Estimated by a model fitted to DFT

With ML-estimated r²SCAN+rVV10, we obtain for YZn (111) [Pm-3m]/PdHg (101) [P4/mmm] an ideal work of separation (W_sep) of 2.7 J/m2. With ML-estimated r²SCAN+rVV10, we obtain for Ta5N6 (0001) [P63/mcm]/Ti3O (0001) [P-31c] an ideal work of separation (W_sep) of 3.1 J/m2. With ML-estimated r²SCAN+rVV10, we obtain for KNbO3 (100) [Amm2]/AgCuS (010) [Cmcm] an ideal work of separation (W_sep) of 0.3 J/m2. With ML-estimated r²SCAN+rVV10, we obtain for P-3m1 Ta2C(0001) on P-3m1 CaZn2As2(0001) (remark: this method failed a lab check: work of separation) an ideal work of separation (W_sep) of 2.6 J/m2. Calculations on YB2 (10-11) [P6/mmm]/ZnSnF6 (01-12) [R-3] with ML-estimated r²SCAN+rVV10 (remark: this method failed a lab check: work of separation) yield an ideal work of separation (W_sep) of 1.1 J/m2. With ML-estimated r²SCAN+rVV10, we obtain for SiO2 (110) [I-42d]/Ba2OTe (001) [P4/nmm] an ideal work of separation (W_sep) of 1.6 J/m2. Calculations on SmRh (110) [Pm-3m]/NbB (010) [Cmcm] with ML-estimated r²SCAN+rVV10 yield an ideal work of separation (W_sep) of 3.6 J/m2. Calculations on Pm-3m ZrRu(100) on Fm-3m K2PtCl6(100) with ML-estimated r²SCAN+rVV10 (remark: this method failed a lab check: work of separation) yield an ideal work of separation (W_sep) of 2.4 J/m2. Calculations on I4/mmm NbPd3(001) on Pnma SrNbO3(010) with ML-estimated r²SCAN+rVV10 yield an ideal work of separation (W_sep) of 3.2 J/m2. Calculations on Pm-3m CuAu3(100) on Pm-3m TmAu(100) with ML-estimated r²SCAN+rVV10 yield an ideal work of separation (W_sep) of 3.4 J/m2. Calculations on Im-3m Ir3Ge7(100) on Fd-3m NdMg2(100) with ML-estimated r²SCAN+rVV10 yield an ideal work of separation (W_sep) of 2.8 J/m2. Calculations on R-3m LiPb(11-20) on I-42d CuGaSe2(101) with ML-estimated r²SCAN+rVV10 (remark: this method failed a lab check: work of separation) yield an ideal work of separation (W_sep) of 0.7 J/m2. Calculations on the TiN (001)/V-terminated VB2 (0001) interface with ML-estimated r²SCAN+rVV10 (remark: this method has passed no lab check, and failed one on pairs that react) yield a separation work of 3.2 J/m2. Calculations on Pm-3m NiAl(110) on I4/mmm Gd2BiO2(101) with ML-estimated r²SCAN+rVV10 yield an ideal work of separation (W_sep) of 1.2 J/m2. Calculations on Ta2GaC (0001) [P63/mmc]/RbYS2 (10-11) [R-3m] with ML-estimated r²SCAN+rVV10 (remark: this method failed a lab check: work of separation) yield an ideal work of separation (W_sep) of 1.3 J/m2. With ML-estimated r²SCAN+rVV10, we obtain for InPO4 (010) [Cmcm]/CaO (100) [Fm-3m] an ideal work of separation (W_sep) of 0.7 J/m2.